These calculated values have been blurred a little, so none is exact

1. polar orthorhombic HfO2, Si occupying one Hf site directly beside F occupying one O site: approximate HSE06 fixed-charge binding energy for F_O(+1) + Si_Hf(-2) → F_O–Si_Hf(-1) 0.97 eV